Estimates, from a fitted model

# ML-estimated band-gap energy [eV]
LiIn0.94Ga0.06S2 = 3.48
Tb0.92Bi0.08O2 = 2.34
SrLa2MgO5 = 5.13
CrFe(BO3)2 = 2.39
Cs3Sb2Br4.05I4.95 = 2.17
CdPd2O4 = 1.19
Na2Zn5As4 = 1.09
Ag2SiF2(SeO3)2 = 3.49
Ca1.97Sr0.03Pt3O8 = 1.83
BaAs1.6P0.4 = 0.80
HfSe1.98Te0.02 = 1.16
Ga0.1In0.9As0.28P0.72 = 1.22
Sc8CdTe13 = 0.61
Ba3Na3InAs4 = 1.11
KTm0.8Tb0.2S2 = 3.85
Hg0.64Sr0.36S0.5Se0.5 = 1.79